Machine-learning estimates, not calculations

With surrogate HSE06, we obtain for In on Hf's site next to P on O's site in HfZrO4 [Pc] (an ordered alloy) a binding energy (positive if they attract) (Fermi level at mid-gap) of 0.27 eV. Calculations on a complex of a Hf_Al substitution and a Cu interstitial in α-Al2O3 with ML-predicted HSE06 yield a pair binding energy at total charge +3 of -0.7 eV. With surrogate HSE06, we obtain for the 1NN complex of Li occupying one Sc site with the W_Sc substitutional defect in cubic Sc2O3 [Ia-3] a binding energy of the +2 complex of 1.18 eV. Calculations on the As_O substitutional defect next to I occupying one O site in monoclinic HfO2 [P21/c] with ML-HSE06 yield a binding energy (positive if they attract) (As_O(+3) + I_O(+1) → As_O–I_O(+4)) of 0.69 eV. With ML-predicted HSE06, we obtain for the Ti_In-C_i complex in zinc-blende InP an association energy for Ti_In(0) + C_i(-1) → Ti_In–C_i(-1) of 0.98 eV. With ML-estimated HSE06, we obtain for a complex of P substituting for N and Y replacing a Ga atom in wurtzite GaN [P63mc] a binding energy of the pair in charge state 0 of -0.44 eV. Calculations on C occupying one Al site in the first coordination shell of S substituting for N in 2H-AlN with ML-HSE06 yield an energy gain upon C_Al(-3) + S_N(0) → C_Al–S_N(-3) of 3.55 eV. With surrogate HSE, we obtain for a defect pair of substitutional aluminum on the indium site and an interstitial vanadium atom in bixbyite In₂O₃ a binding energy Eb (energy cost of separating the pair) for (Al(In)–vanadiumᵢ) (q = +1) formed from Al(In) (q = 0) + vanadiumᵢ (q = +1) of 0.47 eV. With ML-predicted HSE06, we obtain for Nb on Be's site next to a vacancy of Be in wurtzite BeO [P63mc] a stabilization energy of the pair in Nb_Be(0) + v_Be(-2) → Nb_Be–v_Be(-2) of 0.67 eV. Calculations on a complex of C at a S site and interstitial C in bulk 2H-WS2 with ML-predicted HSE06 yield a binding energy (positive if they attract) (Fermi level at the conduction band's bottom) of 3.12 eV. Calculations on In on Ca's site next to Zr on Ca's site in CaF2 [Fm-3m] with ML-estimated HSE06 yield a binding energy of the complex formed via In_Ca(+1) + Zr_Ca(+2) → In_Ca–Zr_Ca(+3) of -0.53 eV. Calculations on Sn on the Zn sublattice and a single Ca atom replacing Zn side by side in wurtzite ZnO [P63mc] with ML-HSE06 yield a defect-pair binding energy for Ca_Zn(0) + Sn_Zn(+1) → Ca_Zn–Sn_Zn(+1) of 0.03 eV. Calculations on substitutional Sr on the Ga sublattice next to interstitial F in crystalline InGaZnO4, with Ga and Zn ordered in rows with ML-HSE06 yield a binding energy with pair and constituents neutral of 1.19 eV. With ML-predicted HSE06, we obtain for sulfur on the arsenic site next to a manganese atom at an interstitial site in zinc-blende GaAs an equilibrium binding energy at the conduction band's bottom of 0.3 eV. Calculations on the Mo_Si-O_i complex in hafnon, HfSiO4 with estimated HSE06 yield a complex binding energy for total charge -1 of 1.86 eV. With ML-estimated HSE06, we obtain for a single Li atom replacing Ga paired with P at a site normally held by Ga at nearest-neighbour distance in β-Ga2O3 an energy released by the reaction Li_Ga(-2) + P_Ga(+2) → Li_Ga–P_Ga(0) of 1.93 eV. Calculations on the nearest-neighbour configuration of the C-on-O substitution and substitutional La on the Zr site in ZrSiO4 [I41/amd] with ML-predicted HSE06 yield a binding energy (Fermi level at the valence band's top) of 1.68 eV. Calculations on the 1NN complex of Cl on the C sublattice with In at a site normally held by C in 4H-SiC [P63mc] with ML-HSE06 yield a binding energy (positive if they attract) (Fermi level at the valence band's top) of -0.96 eV. Calculations on substitutional sulfur on the oxygen sublattice paired with zirconium in place of one tin atom in tetragonal SnO with ML-HSE06 yield a pair binding energy at total charge 0 of -0.04 eV. With estimated HSE06, we obtain for the first-neighbour pair formed by one Se atom in place of a host C atom and one Cr atom in an interstitial position in cubic diamond (C) an energy released by the reaction Se_C(+2) + Cr_i(+1) → Se_C–Cr_i(+3) of -1.49 eV. Calculations on a nearest-neighbor pair of a K atom at an interstitial site and a vacancy on the Si site in SiGe, ordered as zinc blende (the real alloy is random) with ML-HSE06 yield a binding energy (positive if they attract) (v_Si(-3) + K_i(+1) → v_Si–K_i(-2)) of 1.65 eV. With ML-HSE06, we obtain for the B_Cu substitutional defect immediately neighbouring a single K interstitial in Cu2O [Pn-3m] a charge-conserving binding energy for B_Cu(0) + K_i(+1) → B_Cu–K_i(+1) of 0.34 eV. With ML-predicted HSE06, we obtain for the Pd_Si-Se_Si complex in c-Si a defect-pair binding energy for Pd_Si(0) + Se_Si(+2) → Pd_Si–Se_Si(+2) of 1.06 eV. With ML-predicted HSE06, we obtain for substitutional Y on the Sn site immediately neighbouring the Zn_Sn substitutional defect in tetragonal rutile SnO2 a complex binding energy with E_F at the conduction band's bottom of -0.63 eV. With surrogate HSE06, we obtain for a single Ga atom replacing Sr as a nearest neighbour of a single La atom replacing Ti in tetragonal SrTiO3 [I4/mcm] a complex binding energy, Ga_Sr(+1) + La_Ti(+1) → Ga_Sr–La_Ti(+2) of 0.58 eV. Calculations on Nb occupying one Si site next to an interstitial H atom in α-quartz SiO2 with surrogate HSE06 yield a binding energy (positive if they attract) (Nb_Si(-1) + H_i(-1) → Nb_Si–H_i(-2)) of -0.11 eV. Calculations on a pair made of a vacant arsenic site and interstitial vanadium in zinc-blende BAs with ML-predicted hybrid DFT (HSE06) yield a pairing energy for Fermi level in the middle of the gap (positive means attraction) of 2.64 eV. Calculations on a single Cu interstitial in the first coordination shell of N substituting for O in hexagonal La2O3 [P-3m1] with ML-HSE06 yield a binding energy of the -2 complex of 0.32 eV. With estimated HSE06, we obtain for Re on Al's site next to interstitial Fe in rhombohedral LaAlO3 [R-3c] a binding energy (positive if they attract) (Re_Al(-1) + Fe_i(0) → Re_Al–Fe_i(-1)) of 0.66 eV. With ML-HSE06, we obtain for one Na atom in an interstitial position with the Sb_Ge substitutional defect as its nearest neighbour in germanium a binding energy (positive if they attract) (Sb_Ge(+1) + Na_i(+1) + 2 e⁻ → Sb_Ge–Na_i(0)) of -0.03 eV. With estimated HSE06, we obtain for the C_Si-Sb_Si complex in Si2N2O [Cmc21] a binding energy (positive if they attract) (C_Si(0) + Sb_Si(+1) → C_Si–Sb_Si(+1)) of 0.55 eV. Calculations on the nearest-neighbour pair of the Al-on-Si substitution and the Fe-on-Si substitution in β-Si3N4 with ML-predicted HSE06 yield a binding energy (attraction positive) for Al_Si(0) + Fe_Si(0) → Al_Si–Fe_Si(0) of 0.53 eV.